formula & functional & remark & work of separation (WoS) [J/m²] \\
\hline
F-43m BeSe(110) on Pm-3m KHgF3(100) & ML-r2SCAN+rVV10 & this method failed a lab check & 1.66 \\